The following values are all machine-learning estimates of the named functional's results, rather than calculations or measurements. Some random noise has been added.

Modelling an interstitial W atom directly beside In at a site normally held by Ge in rutile GeO2 with ML-estimated HSE06, one finds that the neutral-pair binding energy (positive when the pair is more stable than its separate neutral parts) is 3.9 eV.
The binding energy (drop in energy from two distant neutral defects to one neutral pair) obtained with ML-estimated HSE06 for one vanadium atom in place of a host Ti atom directly beside an interstitial Ti atom in anatase TiO2 is 0.71 eV.
[ML-estimated HSE06] The total binding energy (fully separated minus clustered, neutral charge states throughout) for a vacancy whose nearest neighbours include two Sn and one Se in Si (Fd-3m) is about 4.5 eV.
In ML-estimated r2SCAN+rVV10, the relaxed separation work (lower of the values for leaving the impurity on the film or on the substrate) associated with the interface between Bi(0001) and B-ended W2B(001) (CuAl2 structure) containing 2.4 B atoms per square nanometre (remark: this method has passed no lab check, and failed one on pairs that react) is 1.11 J/m2.
Based on ML-estimated r2SCAN, the interfacial segregation energy for an extra Pt atom between lattice sites sitting between the Ni3Ge film and the Si(111) surface (remark: an idealized interface) is estimated at -1.5 eV.
For the defect-pair binding energy for a vacant Si site as a nearest neighbour of the Br_O substitutional defect in ZrSiO4 (I41/amd) (remark: all defects neutral), the ML-estimated HSE06 value is 9.4 eV.
Modelling quartz-type GeO2 containing the V_O defect and Sn on the Ge sublattice as nearest neighbours with ML-estimated HSE06, one finds that the binding energy (separated minus paired, all defects neutral) is 0.8 eV.
We report the ML-estimated r2SCAN dopant segregation energy (positive if the dopant prefers the semiconductor interior to every interface site) for an interface between Sc5Si3 and Si(111) containing the Co interstitial (remark: an idealized interface) as -2.2 eV.
The ML-estimated HSE06 number for the binding energy (neutral pair relative to its separate neutral parts, positive if bound) of the Cr_Ge substitutional defect with Al on the Ge sublattice as its nearest neighbour in SiGe, ordered as zinc blende (the real alloy is random) is 0.17 eV.
ML-estimated HSE06 puts the binding energy (energy released when two neutral defects form a neutral pair) for Zr substituting for Ge and a single Li interstitial in adjacent positions in the SiGe, ordered as zinc blende (the real alloy is random) lattice at 0.92 eV.
Entry for the C2V complex in Ge (Fd-3m) after capturing the N interstitial: ML-estimated HSE06 trapping energy (energy released when the neutral cluster binds one more neutral interstitial) = 3.44 eV.
Question: For interstitial C and one F atom in place of a host O atom on neighbouring sites in CeO2 (Fm-3m) (remark: all defects neutral), what is the pair binding energy in ML-estimated HSE06? Answer: 1.92 eV.
